Approximate values from a learned model for materials that may not exist

crystal  symmetry  theory  K_0 [GPa]
SrTa2Ag2  I4/mmm  ML-r²SCAN  80
Rh5Os2Pt  I4/mmm, no. 139  ML-r²SCAN  315
Mg9Cu2Si2AsP3  P-62m, no. 189  ML-r²SCAN  71
Mo3CrRh4  P-31c, no. 163  ML-r²SCAN  255
Zr8MnRe3Mo6W6  R-3m  ML-r²SCAN  214
Au3TiTe4  P-3m1, no. 164  ML-r²SCAN  55
Nb5N4  P321, no. 150  ML-r²SCAN  299
MgBi3O4  I4/mmm, no. 139  ML-r²SCAN  93
Sc6Si5As2  P-3m1, no. 164  ML-r²SCAN  98
BiTeCl  Pmmn, no. 59  ML-r2SCAN+rVV10  23.3
Li2Ni(CO3)2  R3  ML-r²SCAN  86
ScSbS3  R3c, no. 161  ML-r2SCAN+rVV10  56
CdCo2O4  P2/m  ML-r²SCAN  168
Ti2W7N10  P2_13, no. 198  ML-r²SCAN  332
Sr3Ca2Pd4Zn2Mg6  P4/mmm, no. 123  ML-r²SCAN  41.6
Sr3CuIn3  C2/m, no. 12  ML-r²SCAN  33.1
ordered Mg0.5Hg0.5S  Pmc2_1, no. 26  ML-r²SCAN  58
Au3Ga  Cmcm  ML-r²SCAN  124
Ba2Au4GeSb3  P-4m2, no. 115  ML-r²SCAN  68
SrCaMg2Ni  P4/mmm, no. 123  ML-r²SCAN  34.0
AuGe2Te2  C2/c, no. 15  ML-r2SCAN+rVV10  45.9
LaSiAl  Amm2, no. 38  ML-r²SCAN  77
SrMg4Pt  Pmma, no. 51  ML-r²SCAN  39.4
Y3ScTi7Ga2  P4mm  ML-r²SCAN  76